Machine-learning estimates (not simulated directly):

an ML model of a dielectric-dependent hybrid+SOC predicts that the BaTiO3–LaGaO3 heterointerface on a (001) PrScO3 substrate (remark: this method failed a lab check) has a ΔEc (LaGaO3 relative to BaTiO3) of 1.96 eV. ML-DFT (r2SCAN) gives BiClN2O3Ta2 (space group Pbca) a r2SCAN electronic dielectric constant of 5.89. ML-hybrid DFT (HSE06) gives amorphous Si29.2Ti3.8Sc1.7O58.8N6.5 (remark: a learned potential made the glass) an estimated bandgap energy with band tails included of 3.82 eV. ML-DFT (r2SCAN) predicts that OSc6Te2 (space group P2_1/c) has an electrical resistivity at 300 K of 192 μΩ cm. ML-r2SCAN+rVV10 with HSE06 band edges predicts that P2/c ScNbO4(010) on Fm-3m MnSe(100) has a ΔEv (ScNbO4 relative to MnSe) of -3.73 eV. ML-DFT (r2SCAN) predicts that amorphous Sr49Si27Y24 oxynitride with 29% N (remark: a learned potential made the glass) has an estimated bandgap energy with band tails included of 2.46 eV. ML-DFT (r2SCAN) predicts that a (100) slab of GeNiZn2 (space group Pnma) has a surface energy σ of 1.01 J/m². ML-DFT (r2SCAN) predicts that Tl in the Ag matrix (T = 850 K) has a grain boundary segregation free energy of -0.23 eV. ML-r2SCAN+rVV10 gives a Mo(110) coating on zinc blende-type BP(110) (remark: this method failed a lab check) a work of interfacial separation per unit area of 3.62 J/m². ML-DFT (r2SCAN) gives Ba2Mn2S5 (space group P4/mmm) an estimated bandgap energy of 0.00 eV. ML-r2SCAN+rVV10 with HSE06 band edges predicts that zirconium at the cadmium position in Cd3SnTe4 (space group P-43m) (in the growth that favours it most) (remark: further charges may be stable) has a formation energy for EF in the middle of the band gap of 1.88 eV. ML-DFT (r2SCAN) predicts that ordered SiSe0.25S0.75 (space group P-1) has an E_f of -0.28 eV per atom. ML-DFT (r2SCAN) gives a (001) slab of As2O15STiV2 (space group P-1) a valence band maximum below the vacuum level of 8.34 eV. ML-r2SCAN+U predicts that Sn2MgVO6 (space group P21/c) has an effective mass (holes) of 10.3 m₀. ML-r2SCAN+rVV10 predicts that amorphous InSi (atomic ratio In:Si = 63:37) (remark: a learned potential made the glass) has a mass density of 5.70 g/cm^3. ML-r2SCAN+rVV10 gives Ba5F2N4Ti (space group R32) (temperature: 300) a directionally averaged lattice thermal conductivity κl at 300 K for a monoisotopic composition (Peierls–Boltzmann equation, r2SCAN) of 0.99 W/(m·K). ML-DFT (r2SCAN) predicts that a neutral Al vacancy in BaPd2Al2 (space group Fddd) (Al-rich) has an E_form of 1.92 eV. ML-r2SCAN+rVV10 predicts that ordered GeTe0.75Se0.25 (space group R3m) (temperature: 300) has a directionally averaged lattice thermal conductivity κl at 300 K for a monoisotopic composition (Peierls–Boltzmann equation, r2SCAN) of 2.36 W/(m·K). ML-DFT (r2SCAN) gives C5La4Ta (space group Immm) an electrical resistivity at 300 K of 104 μΩ cm. ML-r2SCAN on a learned potential's paths gives gallium vacancy (v_Ga) diffusion in Ca2Ga3Mn (space group P6_3/mmc) (path: the easiest) a migration energy of 0.89 eV. ML-DFT (r2SCAN) predicts that AgPaGeO5 (space group C2/c) has an effective mass (holes) of 5.6 m₀. ML-GW (G0W0@r2SCAN) gives K2Te3Ti (space group Cmc2_1) an estimated bandgap energy of 1.73 eV. ML-HSE06+SOC predicts that the Hg0.4375Zn0.0625Cd0.5Te–Ga0.8125Al0.1875Sb heterointerface on a (001) In0.3125Ga0.6875Sb substrate (remark: this method failed a lab check) has a ΔEv (Hg0.4375Zn0.0625Cd0.5Te relative to Al0.1875Ga0.8125Sb) of -0.28 eV. an ML model of a dielectric-dependent hybrid+SOC predicts that the β-Ga1.5In0.5O3–β-Al1.5In0.25Ga0.25O3 heterointerface on a (010) β-Ga2O3 substrate (remark: this method failed a lab check) has a ΔEc (β-Al1.5In0.25Ga0.25O3 relative to β-In0.5Ga1.5O3) of 1.48 eV.